ML-r2SCAN+rVV10 gives Mg6ZnAlSbTe7 [Pm] a me* of 0.263 mₑ.
ML-DFT (r2SCAN) predicts that ScInO3 [C2/m] has a me* of 0.41 mₑ.
ML-r2SCAN+U gives K5UCrCl4F8 [P-1] a me* of 13.7 mₑ.
ML-r2SCAN+U predicts that KSrCrO4 [Pnma] has a me* of 6.1 mₑ.
ML-r2SCAN+rVV10 gives RbSmSe2 [R-3m] a me* of 0.52 mₑ.
ML-DFT (r2SCAN) gives Sr3Ca3In2N6 [P1] a me* of 0.275 mₑ.
ML-r2SCAN+rVV10 gives Ra2BiGaS5 [P21] a me* of 0.62 mₑ.
ML-r2SCAN+rVV10 gives ThSnTe4Pb2 [C2/m] a me* of 0.49 mₑ.
ML-r2SCAN+rVV10 predicts that Mg3TeSe2 [P-3m1] has a me* of 0.29 mₑ.
ML-DFT (r2SCAN) gives Sr4NbSbO9 [Cmc21] a me* of 0.99 mₑ.
ML-r2SCAN+rVV10 predicts that P20H14F4N4O2 [P-1] has a me* of 2.71 mₑ.
ML-r2SCAN+rVV10 predicts that BiC3Cl3H6S6 [P1] has a me* of 2.30 mₑ.